Surrogate-model predictions for known or invented materials (not calculations):

With ML-HSE06 with spin–orbit coupling, we obtain for Al0.9375Ga0.0625As/In0.125Al0.6875Ga0.1875As0.125P0.875 on In0.125Al0.875As(001) (remark: this method failed a lab check) a conduction band step from Al<sub>0.9375</sub>Ga<sub>0.0625</sub>As to In<sub>0.125</sub>Al<sub>0.6875</sub>Ga<sub>0.1875</sub>As<sub>0.125</sub>P<sub>0.875</sub> of -0.24 eV.
With ML-HSE06 with spin–orbit coupling, we obtain for the interface of Ga<sub>0.5</sub>In<sub>0.5</sub>P with GaSb<sub>0.1875</sub>As<sub>0.8125</sub>, (001) orientation, at the in-plane lattice constant of InP (remark: this method failed a lab check) a conduction band step from In<sub>0.5</sub>Ga<sub>0.5</sub>P to GaAs<sub>0.8125</sub>Sb<sub>0.1875</sub> of -0.27 eV.